Q: What does ML-r2SCAN+rVV10 give for ML antimonene contacted by Pb(110)?
A: The unrelaxed work of separation is 0.45 J/m².